Estimates, from a fitted model

# ML-estimated thermal conductivity k [W/(m K)]; ML-estimated average atomic volume [Å³]; ML-estimated highest phonon frequency ω_max [THz]
Na0.85Tl0.15AgSe [Pmmn] 0.406 23 6.0
Mn0.76Ca0.24F2 2.50 13.2 14
LiY0.31Lu0.69F4 [I41/a] 4.09 11.7 15
NiGe3 28.7 16.1 8.0
TbOSbS2 1.94 20 15
Ca2MgCdGeAs4 1.43 24 9.1
BaCuSb 2.58 29 5.0
Y4Tl3VMo4O18 2.17 14.7 26
ErZnGe 10.9 19.8 6.9
SrK6S4 2.00 32 6.3
NaYbTe2 1.26 31 4.4
AsPtSe 10.6 18.7 7.7
Sm6PdO11 2.11 13.9 19
In8S2.29Te12.71 0.59 33 8.5
NaCaBi 1.75 31 5.9
Pr0.2Zr1.8Sb 5.8 23 7.8